Predictions of a model fitted to DFT

BNO2Sr2(310) surface (Cmc2_1, No. 36), from the bulk band edges by ML-r²SCAN -> IP 3.4 eV
Sb2POF13 (P21/c) by ML-r²SCAN+rVV10 -> electron effective mass m* 1.1 mₑ